Estimates, from a fitted model

Columns: ML-estimated atomic volume [Å³/atom]; ML-estimated enthalpy of formation [eV/atom]; ML-estimated bulk modulus K [GPa]; ML-estimated melting point T_m [K]
Cr9NaO24Ru4 10.0 -1.9 200 1777
Ce5Zn2Rh (Pnma) 27 -0.42 40 910
ClCuGa4H9S 14.1 -0.20 19 455
Mn12Yb 13.7 -0.06 110 1497
BCCe3Cl3 22 -1.7 64 1650
AgO4PrTi 13.1 -2.8 130 1551
Cl3Ho3O6W 14.4 -3.1 120 1697
BHS2 17.4 -0.42 16 522
Ag2Li3 16.7 -0.13 36 678
As2HgNa4 28 -0.46 24 928
Cl2Ge4H4I2N2S 22 -0.41 14 527
Cl6H5OSbTi7 15.3 -1.4 46 1078
Cl14HfO2Se8W2 27 -0.9 14 487
Sr3Nb0.3Ta5.7Si4O26 13.6 -3.2 90 1857
Si5C4S16Cl8O8 23 -0.9 9 390
CsNaO3Sn 17.1 -1.9 57 1322